Machine-learning estimates, not calculations

Formula & Method & Remark & Result \\
\hline
NiAl (110)/RhSi (001) (FeSi structure) stack & ML-predicted r²SCAN+rVV10 & this method has passed no lab check, and failed one on pairs that react & separation work 2.98 J/m^2 \\
I4/mcm Co2B(110) on Fm-3m SrF2(111) & ML-predicted r²SCAN+rVV10 & this method failed a lab check: work of separation & ideal work of separation (W_sep) 1.19 J/m^2 \\
TlInSe2 (211) [I4/mcm]/AgIn5Se8 (001) [P-42m] & ML-predicted r²SCAN+rVV10 & - & ideal work of separation (W_sep) 0.38 J/m^2 \\
Li2AgSb (110) [F-43m]/PbTe (110) [Fm-3m] & ML-predicted r²SCAN+rVV10 & - & ideal work of separation (W_sep) 0.98 J/m^2 \\
P6/mmm NbAu2(11-20) on P-421m BaS3(101) & ML-predicted r²SCAN+rVV10 & this method failed a lab check: work of separation & ideal work of separation (W_sep) 1.96 J/m^2 \\
Cu (100) [Fm-3m]/ZrTe3 (001) [P2_1/m] & ML-predicted r²SCAN+rVV10 & - & ideal work of separation (W_sep) 1.28 J/m^2 \\
TaSe3 (10-2) [P2_1/m]/MgCu2 (100) [Fd-3m] & ML-predicted r²SCAN+rVV10 & - & ideal work of separation (W_sep) 1.46 J/m^2 \\
MgS (100) [Fm-3m]/SnO2 (110) [P4_2/mnm] & ML-predicted r²SCAN+rVV10 & - & ideal work of separation (W_sep) 0.82 J/m^2 \\
Pm-3n Nb3Pt(111) on C2/m TaTe2(20-1) & ML-predicted r²SCAN+rVV10 & - & ideal work of separation (W_sep) 2.5 J/m^2 \\
CoAl (110)/Ta-terminated TaN (0001) (tungsten carbide structure) stack & ML-predicted r²SCAN+rVV10 & this method has passed no lab check, and failed one on pairs that react & separation work 5.15 J/m^2 \\
SiTe2 (01-11) [P-3m1]/RuAl (110) [Pm-3m] & ML-predicted r²SCAN+rVV10 & - & ideal work of separation (W_sep) 2.4 J/m^2 \\
Pd4Se (001) [P-42_1c]/TaSb2 (001) [C2/m] & ML-predicted r²SCAN+rVV10 & - & ideal work of separation (W_sep) 3.96 J/m^2 \\